Surrogate-model predictions

a film of Ta₂AlC(0001) (P6₃/mmc) on Ir(110) (Fm3̄m) was studied in estimated r²SCAN+rVV10, where its work of separation equals 6.83 J/m².
a film of Rh(100) (Fm3̄m) on Pd₃B(001) (Pnma) was studied in estimated r²SCAN+rVV10, where its work of separation equals 3.92 J/m².
Within estimated r²SCAN+rVV10, a film of BaTiO₃(110) (P4mm) on KZnF₃(110) (Pm3̄m) is found to have a work of separation of 2.23 J/m².
Within estimated r²SCAN+rVV10, R-3m NiCl2(0001) on R-3 CrI3(0001) is found to have a work of separation of 0.3 J/m².
a film of InSe(0001) (P6̄m2) on TlI(111) (Cmcm) was studied in estimated r²SCAN+rVV10, where its work of separation equals 0.22 J/m².
Within estimated r²SCAN+rVV10, Ni(001)/ThO₂(111) (remark: this method failed a lab check: a work of adhesion's change between two substrates) is found to have a work of separation of 1.56 J/m².
Within estimated r²SCAN+rVV10, Fm-3m Cu(100) on Pm-3m TmAu(100) is found to have a work of separation of 3.07 J/m².
Al(111)/Ti₂N(111) was studied in estimated r²SCAN+rVV10 (remark: this method has passed no lab check, and failed one on pairs that react), where its work of separation equals 2.43 J/m².
Im-3m Na(100) on Pm-3m YbPd(111) was studied in estimated r²SCAN+rVV10, where its work of separation equals 1.17 J/m².
Within estimated r²SCAN+rVV10, Al3Sc(111) on B-ended MgB2(0001) (aluminium diboride structure) (remark: this method has passed no lab check, and failed one on pairs that react) is found to have a work of separation of 4.12 J/m².
Within estimated r²SCAN+rVV10, P6/mmm MgB2(10-10) on Pm-3m NdCd(100) is found to have a work of separation of 3.63 J/m².
a film of LaBi(100) (Fm3̄m) on RbCl(100) (Fm3̄m) was studied in estimated r²SCAN+rVV10 (remark: this method failed a lab check: work of separation), where its work of separation equals 0.53 J/m².
Within estimated r²SCAN+rVV10, Im-3m Li(110) on Fm-3m TiC(100) is found to have a work of separation of 1.82 J/m².
a film of ZrRh₃(100) (Pm3̄m) on NbAs(001) (I4₁md) was studied in estimated r²SCAN+rVV10, where its work of separation equals 5.03 J/m².
Within estimated r²SCAN+rVV10, a film of GeSb₂Te₄(0001) (R3̄m) on BP(111)B (F4̄3m) is found to have a work of separation of 0.38 J/m².
Within estimated r²SCAN+rVV10, a film of W(100) (Im3̄m) on HfSiS(001) (P4/nmm) is found to have a work of separation of 2.46 J/m².
a film of Re(101̄1) (P6₃/mmc) on Mg(0001) (P6₃/mmc) was studied in estimated r²SCAN+rVV10, where its work of separation equals 3.1 J/m².
Within estimated r²SCAN+rVV10, a film of TiSi₂(010) (Cmcm) on Co₂Si(100) (Pnma) is found to have a work of separation of 5.65 J/m².
a film of CaAg(001) (Cmcm) on TiSi₂(021) (Cmcm) was studied in estimated r²SCAN+rVV10, where its work of separation equals 1.99 J/m².
a film of Pt₂Si₃(0001) (P6₃/mmc) on NdCd(110) (Pm3̄m) was studied in estimated r²SCAN+rVV10, where its work of separation equals 2.7 J/m².
Within estimated r²SCAN+rVV10, a film of MnAs(101̄0) (P6₃/mmc) on ZrTe₃(001) (P2₁/m) is found to have a work of separation of 0.46 J/m².
Within estimated r²SCAN+rVV10, P63/mmc Os(10-11) on R-3c CaCO3(10-14) (remark: this method failed a lab check: work of separation) is found to have a work of separation of 0.91 J/m².
Within estimated r²SCAN+rVV10, Pt(111) on PtSi(011) (MnP structure) (remark: this method has passed no lab check, and failed one on pairs that react) is found to have a work of separation of 3.56 J/m².
Within estimated r²SCAN+rVV10, a film of InAs(100) (F4̄3m) on PbF₂(110) (Fm3̄m) is found to have a work of separation of 0.7 J/m².